Machine-learning estimates, not calculations

cubic BN, nearest-neighbour pair of Re occupying one B site and C occupying one B site by ML-estimated HSE06 (remark: shallow levels aren't counted) → 0/-1 level below the conduction band minimum 0.92 eV
zinc-blende GaAs, cadmium substituting for gallium beside carbon on the arsenic site by estimated HSE06 → complex binding energy with E_F at the conduction band's bottom -0.25 eV